compound & symmetry & case & method & remark & result \\
\hline
HgIn2S4 & I-4 & - & ML-DD-r2SCANH with spin-orbit coupling & - & estimated band gap 2.34 eV \\
Au(100)/ML BiOI junction & - & - & ML-r2SCAN+rVV10 with HSE06 band edges & this method failed a lab check & electron barrier -0.31 eV \\
junction between PbSnO$_3$ and Ba$_x$Pb$_{1-x}$TiO$_3$ (x = 0.5) on AgNbO$_3$(001) & - & - & an ML model of a dielectric-dependent hybrid+SOC & this method failed a lab check & electron barrier from the first layer into the second -0.27 eV \\
KSn$_2$I$_4$Br (221) surface & Cmcm, orthorhombic & - & ML-DFT-r2SCAN & - & surface energy 0.06 J/m2 \\
Ti$_{0.51}$Si$_{0.45}$Y$_{0.04}$O$_{1.98}$ glass & - & - & ML-DFT-r2SCAN & a learned potential made the glass & estimated gap with tail states 3.10 eV \\
Hf$_{0.84}$Sr$_{0.08}$Si$_{0.08}$O$_{1.92}$ glass & - & - & ML-DFT-r2SCAN & a learned potential made the glass & static dielectric constant 16.9 \\
Sr$_2$Ca$_4$Al$_3$Ni$_6$ & Immm, orthorhombic & - & ML-DFT-r2SCAN & - & estimated band gap 0.00 eV \\
amorphous In55Sn25W11Ga9 oxide & - & - & ML-DFT-r2SCAN & a learned potential made the glass & static dielectric constant 15.8 \\
Ba$_3$SnO (100) surface & Pm$\bar{3}$m, cubic & - & ML-r2SCAN+rVV10 & - & work function 2.19 eV \\
Mg5Ge3 & P63/mcm & Mg migration by the vacancy mechanism, path: the easiest & ML-r2SCAN+rVV10 on a learned potential's paths & - & migration barrier 0.49 eV \\
Ba3YbN2Br2 & P3m1 & - & ML-DFT-r2SCAN & - & estimated band gap 0.00 eV \\
CaCo$_7$Si$_3$ & C2, monoclinic & - & ML-r2SCAN, quasi-harmonic to first order & - & mean linear thermal expansion at 300 K by r2SCAN 10.5 10⁻⁶/K \\
TlBaPS$_4$ & P1, triclinic & - & ML-DFT-HSE06 & - & estimated band gap 3.05 eV \\
cubic Si(111) with a rhombohedral KPrS$_2$(0001) overlayer, coincidence cell 4 & - & - & ML-r2SCAN+rVV10 with HSE06 band edges & 4f levels left out & valence offset (film less substrate) 0.08 eV \\
Hf$_3$Zr$_3$TiRuC$_8$ (001) surface & P$\bar{1}$, triclinic & - & ML-DFT-r2SCAN & - & surface energy 1.69 J/m2 \\
junction between In$_{0.5}$Ga$_{0.5}$As$_{0.25}$P$_{0.75}$ and In$_{0.625}$Al$_{0.25}$Ga$_{0.125}$As$_{0.1875}$P$_{0.8125}$ on MgS$_{0.25}$Se$_{0.75}$(001) & - & - & ML-HSE06+SOC & this method failed a lab check & hole barrier from the first layer into the second 0.20 eV \\